Estimates for ideal, clean interfaces

* Ta2Se(001) (P4/nmm)/Ni(100) (Fm-3m) stack: estimated r2SCAN+rVV10 work per unit area to separate the interface into two free surfaces 1.93 J m-2
* Ta2N(0001) (P-31m)/TiSb2(112) (I4/mcm) stack: estimated r2SCAN+rVV10 work per unit area to separate the interface into two free surfaces 3.78 J m-2
* LaNi2(110) (Fd-3m)/BaSb2O6(10-11) (P-31m) stack: estimated r2SCAN+rVV10 (remark: this method failed a lab check: work of separation) work per unit area to separate the interface into two free surfaces 2.85 J m-2
* ScPt3(111) (Pm-3m)/NbSb2(10-1) (C2/m) stack: estimated r2SCAN+rVV10 work per unit area to separate the interface into two free surfaces 2.2 J m-2
* LaCd(110) (Pm-3m)/Ti2AlC(0001) (P6_3/mmc) stack: estimated r2SCAN+rVV10 work per unit area to separate the interface into two free surfaces 2.77 J m-2
* BeO(0001)A (P6_3mc)/NaBiO3(0001) (R-3) stack: estimated r2SCAN+rVV10 work per unit area to separate the interface into two free surfaces 1.49 J m-2
* Ta(100) (Im-3m)/MgAu(110) (Pm-3m) stack: estimated r2SCAN+rVV10 work per unit area to separate the interface into two free surfaces 2.91 J m-2
* Pt2Ge(11-21) (P-62m)/C(100) (Fd-3m) stack: estimated r2SCAN+rVV10 (remark: this method failed a lab check: work of separation) work per unit area to separate the interface into two free surfaces 5.07 J m-2